Rough figures, taken from calculations and perturbed at random

{"compound": "GeO2", "space_group": "P42/mnm", "system": "Zr interstitial with charge +4, rutile", "method": "approximate HSE06", "remark": "In r2SCAN a form with the displaced host atom further from the guest, or the host further rearranged, lies up to 0.6 eV below the lowest compact form", "migration enthalpy (in all three dimensions) [eV]": 1.93}
{"compound": "orthorhombic Si2N2O", "system": "mobile interstitial He with charge 0", "method": "approximate r2SCAN", "hopping barrier for long-range diffusion (along [0 0 1]) [eV]": 0.6}